According to ML-r2SCAN+rVV10, Ba3Sb2 (P-43m) has a cohesive energy of 3.68 eV/atom.